La8Ge3SbTe4 (R-3m, No. 166) by ML-r²SCAN => plasma frequency 2.4 eV
amorphous Ge0.56Te0.28S0.16 by ML-r2SCAN+rVV10 (remark: a learned potential made the glass) => Young's modulus 37 GPa
amorphous Ti0.71Zr0.25Ba0.04O1.96 by ML-r2SCAN+rVV10 (remark: a learned potential made the glass) => Young's modulus 122 GPa
amorphous Zr0.61La0.39O1.8 by ML-r2SCAN+rVV10 (remark: a learned potential made the glass) => density 5.8 g/cm³
monolayer GeSe on TiC(100) by ML-r2SCAN+rVV10 with HSE06 band edges (remark: this method failed a lab check) => electron barrier 1.2 eV
amorphous Nb0.31Si0.31K0.26Y0.12O1.71 by ML-r²SCAN (remark: a learned potential made the glass) => static dielectric constant 10
AlGeAsO6 (Pmn2_1, No. 31) by ML-HSE06 => electronic permittivity 3.7
Hf4Zn2N (Fd-3m, No. 227) by ML-HSE06 => predicted band gap 0.0 eV
film of Ag2GeS3(010) on indium nitride (10-10) by ML-r2SCAN+rVV10 (remark: this method failed a lab check) => work of separation 1.3 J/m²
(1 3 0) AcAgZr2N4 surface (Cmcm, No. 63), from the bulk band edges by ML-r²SCAN => ionization potential 3.3 eV
(2 0 -1) Ag8Re surface (C2/m, No. 12) by ML-r²SCAN => work function 4.4 eV
amorphous Sr0.52Si0.37La0.11O1.42 by ML-r²SCAN (remark: a learned potential made the glass) => formation energy -3.2 eV/atom
(20-21) Hf6MnSn2 surface (P-62m, No. 189) by ML-r²SCAN => surface energy 1.7 J/m²
amorphous silicon aluminum lanthanum oxynitride (Al/(Si+Al+La) = 0.3, La/(Si+Al+La) = 0.12, N/(N+O) = 0.28) by ML-r2SCAN+rVV10 (remark: a learned potential made the glass) => formation energy -2.6 eV/atom
aluminum(111) deposited on zircon-structured zirconium silicate (100) by ML-r2SCAN+rVV10 with HSE06 band edges => electron barrier 1.4 eV
Na3HfTcBr11 (C2/c, No. 15), for T = 300 K by ML-r2SCAN+rVV10 => isotopically pure lattice thermal conductivity 0.5 W/(m K)